Mg in Mo at 600 K by ML-DFT-r2SCAN -> segregation free energy at grain boundaries (ΔF_seg) -0.52 eV
Fe3Ti2Sb2 [R3m] by ML-r2SCAN and r2SCAN+rVV10 -> static relative permittivity 51.1
KBN2H6 [P21] by ML-r2SCAN+rVV10 -> K_0 15.8 GPa
AgMoSbS [R3m] by ML-r2SCAN+rVV10 -> K_0 96 GPa
a-As11Te75Se14 (at.%) by ML-r2SCAN with HSE06's shift (remark: a learned potential made the glass; this method failed a lab check) -> estimated Tauc gap 0.59 eV
tetragonal PtS(101) with a cubic ScPd3(110) overlayer by ML-r2SCAN+rVV10 (remark: this method failed a lab check) -> interface separation energy 2.49 J/m^2
Td-WTe2 contact to ML SnS by ML-r2SCAN+rVV10 -> unrelaxed W_sep 0.32 J/m^2
ZnCoCsH6 [P321] by ML-DFT-r2SCAN -> formation energy per atom -0.12 eV/atom
C14H10FN3Se2 [P21] by ML-r2SCAN+rVV10 -> hole effective mass m_p* 6.4 m₀
a-ZnO–In2O3–SnO2 (74.9 mol% ZnO, 17 mol% In2O3, 8.2 mol% SnO2) by ML-DFT-r2SCAN (remark: a learned potential made the glass) -> static dielectric constant 14.2
Ni6Ba4N3F [R3m] by ML-DFT-r2SCAN -> plasma frequency ω_p 1.94 eV
Ga2Zn6Au [Immm], (110) face by ML-DFT-r2SCAN -> work function φ 4.32 eV
GaP0.1875Sb0.8125/GaAs on GaAs0.875P0.125(001) by ML-HSE06+SOC (remark: this method failed a lab check) -> valence band step from GaAs to GaP0.1875Sb0.8125 0.95 eV
Pd3V2Mg3S11 [C2] by ML-DFT-r2SCAN -> mean linear CTE at room temperature 7.4 10⁻⁶/K
W2Eu2O9 [P21/c], neutral oxygen vacancy defect (Vac_O), in the oxygen-rich limit by ML-DFT-HSE06 -> ΔE_f 1.85 eV
AlY3Te6 [Cmc21] by ML-DFT-HSE06 -> ion-clamped dielectric constant 8.2